Values estimated by a neural network for materials that may not exist (not calculations)

We ran an ML model of a dielectric-dependent hybrid with spin–orbit coupling on KNbO3/YGa0.5In0.5O3 on GdScO3(001) (remark: this method failed a lab check) and found that its conduction band offset E_c(YGa₀.₅In₀.₅O₃) − E_c(KNbO₃) is 2.3 eV.
When LaIn0.25Lu0.75O3/CaSnO3 on SrSnO3(001) is calculated with an ML model of a dielectric-dependent hybrid with spin–orbit coupling (remark: this method failed a lab check), the conduction band offset E_c(CaSnO₃) − E_c(LaIn₀.₂₅Lu₀.₇₅O₃) is -2.7 eV.
We ran an ML model of a dielectric-dependent hybrid with spin–orbit coupling on the β-Ga₁.₇₅Al₀.₂₅O₃/β-Ga₂O₃ heterojunction, (010) orientation, at the in-plane lattice constant of β-Al₁.₅Ga₀.₅O₃ (remark: this method failed a lab check) and found that its conduction band offset E_c(β-Ga₂O₃) − E_c(β-Al₀.₂₅Ga₁.₇₅O₃) is -0.3 eV.
When the β-AlGa₀.₅In₀.₅O₃/β-Ga₁.₇₅In₀.₂₅O₃ heterojunction, (010) orientation, at the in-plane lattice constant of β-Al₀.₂₅Ga₁.₇₅O₃ is calculated with an ML model of a dielectric-dependent hybrid with spin–orbit coupling (remark: this method failed a lab check), the conduction band offset E_c(β-In₀.₂₅Ga₁.₇₅O₃) − E_c(β-AlIn₀.₅Ga₀.₅O₃) is -0.3 eV.